ML-HSE06 + SOC gives Al0.6875Ga0.3125As/In0.5Ga0.5P on InP(001) (remark: this method failed a lab check) a hole barrier from the first layer into the second of 0.05 eV. ML-r²SCAN+rVV10 gives (Al2O3)0.587(SiO2)0.286(TiO2)0.127 glass (remark: a learned potential made the glass) a Young's modulus of 136 GPa. ML-r²SCAN with HSE06's shift predicts that P15Te34Se51 glass (remark: a learned potential made the glass; this method failed a lab check) has a predicted Tauc gap of 0.91 eV. ML-HSE06 + SOC predicts that the InxAl1−xAs (x = 0.875)/InxGa1−xSb (x = 0.25) heterojunction, (110) orientation, at the in-plane lattice constant of GaSb (remark: this method failed a lab check) has a hole barrier from the first layer into the second of -0.75 eV. ML-r²SCAN gives F in Ag at 650 K a free energy of segregation to grain boundaries of -0.61 eV. ML-r²SCAN+rVV10 predicts that the (100) facet of BaCaY2ErS7 (space group P-1) (from the bulk band edges) (remark: 4f levels left out) has an ionization energy of 5.29 eV. ML-r²SCAN+rVV10 with HSE06 band edges predicts that a GaP(110) (F-43m)/AgCl(100) (Fm-3m) heterostructure has a valence offset (film less substrate) of 1.11 eV. ML-r²SCAN with HSE06 band edges predicts that interstitial O in Mg6TiO8 (space group Fm-3m) (remark: further charges may be stable) has a transition level above valence band (+1/0) of 1.35 eV. ML-HSE gives the (20-1) facet of Ba2Mg2Sb3 (space group C2/m) (from the bulk band edges) an ionization energy of 2.86 eV. ML-r²SCAN gives platinum monoxide (PtO) (space group P4_2/mmc) a bulk modulus of 209 GPa. ML-r²SCAN predicts that Ti4CoGa (space group P4/mmm) has a bulk modulus of 132 GPa. ML-r²SCAN with hybrid band edges gives a-Zn0.7Y0.3O0.7N0.3/GaN (remark: a learned potential made the glass; this method failed a lab check) an electron barrier of -0.30 eV.